All results below come from a machine-learned surrogate that estimates what the named method would give; none is a calculation or measurement. Some random noise has been added.

ML-DFT (r2SCAN) puts the dopant segregation energy for gold at an interstitial site at the interface of Ag3Sn (relaxed from COD 9011118) on Si(001) (remark: an idealized interface) at about -2.4 eV.
Checked the ML-DFT (r2SCAN) interfacial dopant segregation energy for one tungsten atom in an interstitial position at the Ta2Si (CuAl2 type)/SiGe(001) interface (remark: an idealized interface) and got -2.4 eV.
For the Au_i defect bound to the C2V cluster in Ge, ML-hybrid DFT (HSE06) gives the trapping energy (energy released when the neutral cluster binds one more neutral interstitial) as 4.8 eV.
Turning to Hf(0001) bonded to rock salt-type LiCl(001) with sulfur at 0.27 monolayer coverage in between (remark: not checked against measurements), the ML-DFT (r2SCAN) work of separation (relaxed, with the impurity staying on whichever surface gives the lower energy) amounts to 0.1 J/m².
The dopant segregation energy (best interface site relative to the semiconductor interior, negative if the interface is preferred) for the TiPt3/Si(110) heterointerface hosting sulfur on the Si sublattice (remark: an idealized interface), according to ML-DFT (r2SCAN), is about -2.7 eV.
Our ML-hybrid DFT (HSE06) estimate of the E_b (neutral pair from neutral constituents, positive if bound) for a pair made of a copper substitutional on gallium and the arsenic vacancy in zinc-blende GaAs is 1.5 eV.
